compound & space group & case & functional & remark & result \\
\hline
MgCdZnO3 & P21/m & - & ML-r2SCAN & - & estimated energy gap 1.29 eV \\
cubic Nb3Au (110) contact to monoclinic In2Ge2O7 (010) & - & - & ML-r2SCAN+rVV10 with HSE06 band edges & this method failed a lab check & barrier height ΦBn -0.02 eV \\
NiMg7Te6O14 & P4mm & - & ML-r2SCAN+U & - & bulk modulus B0 72 GPa \\
Ir4Ni3O6F6 & I-43m & Ni–Ir antisite pair, charge: 0 & ML-r2SCAN+U & - & formation energy of a close antisite pair 1.43 eV \\
SnAl4Sb2Te & I-4 & neutral tellurium vacancy (VTe), tellurium chemical potential at its upper limit & ML-r2SCAN+rVV10 & - & ΔEf 3.94 eV \\
BaIF5 & I4/mcm & (100) slab & ML-r2SCAN & - & valence band maximum below the vacuum level 6.95 eV \\
KBaHgBi & F-43m & (110) surface, from the bulk band edges & ML-r2SCAN+rVV10 & - & valence band maximum below the vacuum level 3.24 eV \\
AlGa9AgSn & Immm & - & ML-r2SCAN & - & bulk modulus B0 60 GPa \\
Au2AgGa7Se4S8 & Pm & - & ML-r2SCAN+rVV10 & - & E_f -0.60 eV/atom \\
Ga3Sc9C2 & P-3m1 & (10-10) slab & ML-r2SCAN & - & γ_surf 1.50 J m-2 \\
TiSi2 (021) [Cmcm] grown on orthorhombic Ta3N5 (110) & - & - & ML-r2SCAN+rVV10 & this method failed a lab check & work of separation per unit area 1.72 J m-2 \\
Al2Ti4Y3N3 & Fd-3m & - & ML-r2SCAN & - & intrinsic resistivity at 300 K 111 μΩ-cm \\
TaIr/InAs (001) stack & - & - & ML-r2SCAN with HSE06 band edges & this method failed a lab check & barrier height ΦBn -0.36 eV \\
Au2MnF8 & C2/m & - & ML-r2SCAN+rVV10 & - & estimated energy gap 0.11 eV \\
cubic TiTc (110) grown on cubic Ir (111) & - & - & ML-r2SCAN+rVV10 & this method failed a lab check & work of separation per unit area 6.06 J m-2 \\
cubic CaF2 (110) grown on tetragonal Ca4As2O (101), coincidence cell 3 & - & - & ML-r2SCAN+rVV10 & this method failed a lab check & work of separation per unit area 1.02 J m-2 \\
Cu3Fe2Ga3TeSe3 & I2_12_12_1 & - & ML-r2SCAN+rVV10 & - & mh 1.38 m0 \\
Mn3Ag & Aem2 & - & ML-r2SCAN, quasi-harmonic to first order & - & average linear CTE at 300 K (r2SCAN) 17.6 10⁻⁶/K \\
Np3CN4 & Pm-3m & N migration by the vacancy mechanism, path: the easiest & ML-r2SCAN on a learned potential's paths & - & migration barrier Em 1.34 eV \\
Sr9Sn3P2O20 & R-3m & (01-15) surface & ML-r2SCAN & - & ΔE_H2O* (r2SCAN) -1.36 eV \\
PdY6O12 & R-3 & - & ML-HSE06 & - & estimated energy gap 0.41 eV \\
Ga5Ni2Ca & Immm & - & ML-r2SCAN+D4, from the Fermi surface & - & average plasma frequency ωp 5.16 eV \\
amorphous 47GeO2-29WO3-24SiO2 (mol%) & - & - & ML-r2SCAN & a learned potential made the glass & ε(0) 6.13 \\
Y2Ge2O7 & P21/m & (10-1) surface & ML-r2SCAN & - & γ_surf 1.05 J m-2 \\